Estimated by a model fitted to DFT

crystal, symmetry, case, theory, result
monoclinic HfO2, P21/c, complex of Mn in place of one Hf atom and a F_i interstitial, ML-predicted HSE06, neutral complex dissociation energy 0.79 eV
h-BN, -, Ge on B's site next to Si on B's site, ML-HSE06, neutral-state association energy 1.41 eV
diamond cubic Si, Fd-3m, Ag on Si's site next to Se on Si's site, ML-predicted HSE06, binding energy of the complex formed via Ag_Si(0) + Se_Si(+2) → Ag_Si–Se_Si(+2) 1.24 eV
4H-SiC, -, F_C-S_C complex, estimated HSE06, charge-conserving binding energy for F_C(+1) + S_C(+2) → F_C–S_C(+3) 0.16 eV
InGaZnO4, P2/m, "substitutional silicon on the zinc sublattice paired with a Fe_i interstitial, an ordered alloy", ML-HSE06, binding energy in the neutral charge state 0.14 eV
cubic ZnS, -, nearest-neighbour pair of one Mn atom in an interstitial position and the Mo_Zn substitutional defect, ML-HSE06, pair binding energy (Mo_Zn(+1) + Mn_i(+1) → Mo_Zn–Mn_i(+2)) 0.14 eV
zinc-blende InP, -, C_In substitutional defect with As at a site normally held by In as its nearest neighbour, surrogate HSE06, reaction energy gain for As_In(0) + C_In(-1) → As_In–C_In(-1) 0.6 eV
beta-Ga2O3, -, Mo occupying one Ga site with a single F atom replacing O as its nearest neighbour, estimated HSE06, binding energy for all-neutral constituents 0.07 eV
MgO, #225, interstitial potassium atom complexed with an interstitial vanadium atom, ML-predicted HSE06 hybrid DFT, pair binding energy (energy cost of separating the pair) for neutral defects 0.48 eV
β-Si3N4, -, Hf substituting for Si paired with Ga at a site normally held by Si at nearest-neighbour distance, ML-estimated HSE06, complex binding energy with E_F at mid-gap -0.03 eV
germanium, -, complex of interstitial O and interstitial O, ML-estimated HSE06, binding energy at E_F = the conduction band's bottom 0.6 eV
zinc-blende SiGe, -, "nearest-neighbor pair of a Cr_i interstitial and Re replacing a Si atom, an ordered alloy", ML-predicted HSE06, fixed-charge binding energy for Re_Si(0) + Cr_i(0) → Re_Si–Cr_i(0) 1.03 eV